ML-HSE06 + spin-orbit coupling gives the AlAs0.8125Sb0.1875/In0.4375Al0.5625As0.375P0.625 interface, pseudomorphic on Al0.3125Ga0.6875P(110) (remark: this method failed a lab check) a valence band discontinuity ΔE_v (positive if higher in AlAs0.8125Sb0.1875) of 0.38 eV.

ML-HSE06 + spin-orbit coupling predicts that the Zn0.875Cd0.125Se/InAs0.8125P0.1875 interface, pseudomorphic on In0.5Al0.5Sb(001) (remark: this method failed a lab check) has a valence band discontinuity ΔE_v (positive if higher in Zn0.875Cd0.125Se) of -0.45 eV.

ML-HSE06 + spin-orbit coupling predicts that the In0.625Ga0.375Sb/AlSb interface, pseudomorphic on In0.75Al0.25As(001) (remark: this method failed a lab check) has a valence band discontinuity ΔE_v (positive if higher in In0.625Ga0.375Sb) of 0.65 eV.

ML-HSE06 + spin-orbit coupling gives Si0.0625Ge0.9375/Al0.0625Ga0.9375As0.75Sb0.25 on Si(001) (remark: this method failed a lab check) a valence band discontinuity ΔE_v (positive if higher in Si0.0625Ge0.9375) of 0.19 eV.

ML-HSE06 + spin-orbit coupling gives the Zn0.3125Mg0.6875S/Si0.09375Ge0.90625 interface, pseudomorphic on Al0.375Ga0.625As(001) (remark: this method failed a lab check) a valence band discontinuity ΔE_v (positive if higher in Zn0.3125Mg0.6875S) of -2.39 eV.

ML-HSE06 + spin-orbit coupling gives the AlAs0.5625P0.4375/Al0.1875Ga0.8125As0.75Sb0.25 interface, pseudomorphic on InP(001) (remark: this method failed a lab check) a valence band discontinuity ΔE_v (positive if higher in AlAs0.5625P0.4375) of -0.72 eV.

ML-HSE06 + spin-orbit coupling gives the Hg0.4375Cd0.5625Se/InP interface, pseudomorphic on InP(001) (remark: this method failed a lab check) a valence band discontinuity ΔE_v (positive if higher in Hg0.4375Cd0.5625Se) of 0.11 eV.

ML-HSE06 + spin-orbit coupling predicts that the Si0.96875Sn0.03125/Si0.5625Ge0.4375 interface, pseudomorphic on Si0.75Ge0.25(001) (remark: this method failed a lab check) has a valence band discontinuity ΔE_v (positive if higher in Si0.96875Sn0.03125) of -0.28 eV.

ML-HSE06 + spin-orbit coupling gives the Hg0.625Mg0.375S0.8125Se0.1875/In0.8125Ga0.1875As0.5P0.5 interface, pseudomorphic on InP(001) (remark: this method failed a lab check) a valence band discontinuity ΔE_v (positive if higher in Hg0.625Mg0.375S0.8125Se0.1875) of -0.76 eV.

ML-HSE06 + spin-orbit coupling predicts that the GaAs0.5P0.5/AlAs interface, pseudomorphic on GaAs(110) (remark: this method failed a lab check) has a valence band discontinuity ΔE_v (positive if higher in GaAs0.5P0.5) of 0.41 eV.

ML-HSE06 + spin-orbit coupling gives the Al0.9375Ga0.0625As0.9375P0.0625/In0.6875Al0.3125P interface, pseudomorphic on GaAs(001) (remark: this method failed a lab check) a valence band discontinuity ΔE_v (positive if higher in Al0.9375Ga0.0625As0.9375P0.0625) of 0.03 eV.

ML-HSE06 + spin-orbit coupling predicts that the Zn0.4375Mg0.5625S0.5625Se0.4375/AlAs interface, pseudomorphic on AlP0.6875Sb0.3125(001) (remark: this method failed a lab check) has a valence band discontinuity ΔE_v (positive if higher in Zn0.4375Mg0.5625S0.5625Se0.4375) of -1.31 eV.